Neural-network predictions (not simulated directly).

YAu on AlN(0001) / ML-r2SCAN meta-GGA / interfacial energy 1.32 J/m2
PdGa on InAlAs2(001) / ML-r2SCAN meta-GGA / interfacial energy 0.90 J/m2
Zr2Rh on CdZnTe2(110) / ML-r2SCAN meta-GGA / interfacial energy 0.22 J/m2
YIn3 on 6H-SiC(0001) / ML-r2SCAN meta-GGA / interfacial energy 1.43 J/m2
Tl on GaAs(001) / ML-r2SCAN meta-GGA / interfacial energy 0.68 J/m2
Pt2Ga3 on InAlP2(001) / ML-r2SCAN meta-GGA / interfacial energy 0.78 J/m2
Sc5Pb3 on CdSe(0001) / ML-r2SCAN meta-GGA / interfacial energy -1.46 J/m2
Pd3Pb on GaP(001) / ML-r2SCAN meta-GGA / interfacial energy 0.40 J/m2